Calculated results with some random noise added

4H-SiC, B_Si substitution paired with a chlorine atom occupying a carbon site by approximate HSE06 -> +2/+1 ionization level above the VBM 2.73 eV
monoclinic Ga2O3, Mg in place of one Ga atom next to Mg substituting for Ga by approximate HSE06 -> thermodynamic charge transition level (-1/-2) from the valence band 1.2 eV